According to ML-r2SCAN+rVV10 with HSE06 band edges, Ru(0001) on SiO2(110) (rutile structure) has an E_c − E_F at the interface of 3.8 eV.